Rough figures, taken from calculations and perturbed at random

Compound; Symmetry; System; Method; Remark; Result
GaN; -; cadmium on the gallium site paired with silicon on the gallium site; approximate HSE06; -; (1+/0) thermodynamic transition level above the valence band edge 0.24 eV
AlN; -; magnesium on the aluminum site paired with zirconium on the aluminum site; approximate HSE06; -; E_b (Mg_Al′ + Zr_Al^× ⇌ (Mg_Al–Zr_Al)′, > 0 is attractive) 0.41 eV
Si; -; substitutional arsenic impurity paired with a substitutional antimony impurity; approximate HSE06; -; E_b (As_Si^• + Sb_Si^• + e⁻ ⇌ (As_Si–Sb_Si)^•, > 0 is attractive) -0.13 eV
zincblende Si0.5Ge0.5; F-43m; phosphorus on the silicon site paired with a vacant germanium site, ordered mixed crystal; approximate HSE06; "P_Si–v_Ge(+1) can rearrange into a lower defect; P_Si–v_Ge(0) can rearrange into a lower defect; at or just beyond a band edge in HSE06"; (1+/0) thermodynamic transition level above the valence band edge -0.35 eV
Si3N4; P63/m; Cr migration by the interstitial mechanism, β-phase, charge +2, unpaired electrons: 4; approximate HSE06; -; migration energy barrier along the [0 0 1] direction 0.56 eV
α-BeO; -; lithium on the beryllium site paired with a hydrogen interstitial defect; approximate HSE06; -; E_b (Li_Be′ + H_i′ ⇌ (Li_Be–H_i)′′, > 0 is attractive) -0.31 eV
m-HfO2; -; tin on the hafnium site; approximate HSE06; -; (0/2-) thermodynamic transition level below the conduction band edge 1.22 eV
tetragonal SrTiO3; I4/mcm; F on O's site next to Sc on Ti's site; approximate HSE06; "sensitive to the host's soft mode; the perfect host can distort, which the reference lacks"; E_b (neutral defects, > 0 is attractive) 3.25 eV
c-BN; -; magnesium on the boron site paired with a vacant nitrogen site; approximate HSE06; -; (1+/0) thermodynamic transition level above the valence band edge 1.07 eV
cubic BAs; -; beryllium on the boron site paired with silicon on the boron site; approximate HSE06; -; E_b (neutral defects, > 0 is attractive) 2.2 eV
hexagonal La2O3; -; aluminum on the lanthanum site paired with zirconium on the lanthanum site; approximate HSE06; -; E_b (Al_La^× + Zr_La′ ⇌ (Al_La–Zr_La)′, > 0 is attractive) 0.6 eV
corundum (Al2O3); -; gallium on the aluminum site paired with yttrium on the aluminum site; approximate HSE06; -; E_b (neutral defects, > 0 is attractive) -0.15 eV
GaAs; -; beryllium on the gallium site paired with a vacant arsenic site; approximate HSE06; "the host may rearrange around Be_Ga–v_As(-2); v_As can rearrange into a lower defect"; E_b (Fermi level at the conduction band minimum, > 0 is attractive) -0.32 eV
β-Ga2O3; C2/m; Zn on Ga's site next to Zr on Ga's site; approximate HSE06; -; E_b (Zn_Ga′ + Zr_Ga^• ⇌ (Zn_Ga–Zr_Ga)^×, > 0 is attractive) 0.76 eV
HfSiO4; I4_1/amd; vacant hafnium site paired with a hydrogen interstitial defect; approximate HSE06; "v_Hf–H_i(-5) may not be converged; v_Hf(-4) may not be converged"; E_b (Va_Hf′′′′ + H_i′ ⇌ (Va_Hf–H_i)′′′′′, > 0 is attractive) -1.15 eV
LiTaO3; R3c; interstitial bromine (Br_i) diffusion, rhombohedral, singly negative; approximate r2SCAN; "In r2SCAN another form that isn't compact lies up to 0.5 eV below the one that the barrier counts from; The lowest form's or the saddle's largest moves, in the smaller cell and then in HSE06, add up to over 0.8 Å, so HSE06's value is less sure"; migration barrier for 3D diffusion 1.08 eV
monoclinic ZrO2; P21/c; C on O's site next to Sc on Zr's site; approximate HSE06; "C_O–Sc_Zr(+3) has rearranged away from the named sites; the host may rearrange around C_O(+4)"; E_b (C_O^•••• + Sc_Zr′ ⇌ (C_O–Sc_Zr)^•••, > 0 is attractive) 2 eV
rutile GeO2; P42/mnm; F on O's site next to a vacancy of Ge; approximate HSE06; "F_O–v_Ge(+2) can rearrange into a lower defect; the host may rearrange around F_O–v_Ge(+2); a lower state of F_O–v_Ge(+2) may be missing; F_O–v_Ge can rearrange into a lower defect; v_Ge(0) can rearrange into a lower defect; the host may rearrange around v_Ge(0); v_Ge can rearrange into a lower defect"; E_b (F_O^• + Va_Ge^× + h⁺ ⇌ (F_O–Va_Ge)^••, > 0 is attractive) 1.44 eV
cubic Y2O3; Ia-3; vacant oxygen site paired with a vacant yttrium site; approximate HSE06; "the host may rearrange around v_O–v_Y(+3); the host may rearrange around v_Y(+1)"; E_b (Va_O^•• + Va_Y^• ⇌ (Va_O–Va_Y)^•••, > 0 is attractive) 1.63 eV
ZnO; -; chlorine on the oxygen site paired with fluorine on the oxygen site; approximate HSE06; -; E_b (neutral defects, > 0 is attractive) -0.26 eV
4H-SiC; -; gallium on the silicon site paired with a hydrogen interstitial defect; approximate HSE06; -; E_b (neutral defects, > 0 is attractive) 3 eV
InGaZnO4; P2/m; aluminum on the gallium site paired with a vacant oxygen site, ordered mixed crystal; approximate HSE06; -; E_b (Al_Ga^× + Va_O^× ⇌ (Al_Ga–Va_O)^×, > 0 is attractive) 0.19 eV
ordered Hf0.5Zr0.5O2; Pc; fluorine on the oxygen site paired with a vacant zirconium site, ordered mixed crystal; approximate HSE06; "the host may rearrange around F_O–v_Zr(0); F_O–v_Zr can rearrange into a lower defect; v_Zr(0) can rearrange into a lower defect; the host may rearrange around v_Zr(0); v_Zr can rearrange into a lower defect"; E_b (neutral defects, > 0 is attractive) 4.38 eV
InP; -; cadmium on the indium site paired with a phosphorus-on-indium antisite defect; approximate HSE06; -; E_b (neutral defects, > 0 is attractive) 1.48 eV
low quartz (SiO2); -; phosphorus on the silicon site paired with sulfur on the oxygen site; approximate HSE06; -; (1+/1-) thermodynamic transition level above the valence band edge 5.99 eV
2H-WSe2; P6_3/mmc; molybdenum on the tungsten site paired with a hydrogen interstitial defect; approximate HSE06; -; E_b (Mo_W^× + H_i^× ⇌ (Mo_W–H_i)^×, > 0 is attractive) 0.18 eV
TiO2; I4_1/amd; interstitial iron (Fe_i) diffusion, anatase, triply positive, unpaired electrons: 5; approximate r2SCAN; -; migration barrier for 3D diffusion 1.24 eV
rhombohedral perovskite LaAlO3; -; calcium on the lanthanum site paired with calcium on the lanthanum site; approximate HSE06; -; E_b (Ca_La^× + Ca_La^× ⇌ (Ca_La–Ca_La)^×, > 0 is attractive) 0.43 eV
CoSi2; Fm-3m; interstitial fluorine (F_i) diffusion, fluorite-type; approximate r2SCAN; The final single points moved r2SCAN's barrier by -0.30 eV, so it depends on the k-points, or on which electronic state a run finds; migration barrier for 3D diffusion 1.67 eV
cubic diamond (C); -; substitutional aluminum impurity paired with a substitutional arsenic impurity; approximate HSE06; -; (1+/0) thermodynamic transition level above the valence band edge 0.81 eV
GaP; -; interstitial cobalt (Co_i) diffusion, singly positive, unpaired electrons: 2; approximate r2SCAN; -; migration barrier for 3D diffusion 0.63 eV
CaF2; Fm-3m; vacancy of Ca next to a vacancy of F; approximate HSE06; -; E_b (Va_Ca′′ + Va_F^× ⇌ (Va_Ca–Va_F)′′, > 0 is attractive) 0.39 eV